Estimates for ideal, clean interfaces

| Formula | Functional | Remark | Work of separation [J/m²] |
|---|---|---|---|
| tetragonal Cu₂HgSiTe₄ (103)/orthorhombic La₂TiO₅ (100) stack | estimated r2SCAN+rVV10 | - | 0.87 |
| P4/mmm MnPt(001) on I4/mcm Cr5B3(001) | estimated r2SCAN+rVV10 | - | 5.86 |
| monoclinic TiO (201̄)/hexagonal LaGa₂ (101̄2) stack | estimated r2SCAN+rVV10 | - | 1.61 |
| hexagonal ScB₂ (0001)/cubic SrPd₂ (100) stack | estimated r2SCAN+rVV10 | - | 3.49 |
| P63/mmc Hf(0001) on P6/mmm AlB2(0001) | estimated r2SCAN+rVV10 | - | 5.77 |
| hexagonal Ta₂AlC (0001)/tetragonal Cs₂HgO₂ (110) stack | estimated r2SCAN+rVV10 | this method failed a lab check: work of separation | 2.64 |
| I4/mmm TiH2(101) on Pn-3m SiC2N4(111) | estimated r2SCAN+rVV10 | this method failed a lab check: work of separation | 1.24 |
| tetragonal AlGaAs₂ (112) [zincblende (110)]/rhombohedral RbLaO₂ (101̄4) stack | estimated r2SCAN+rVV10 | - | 0.45 |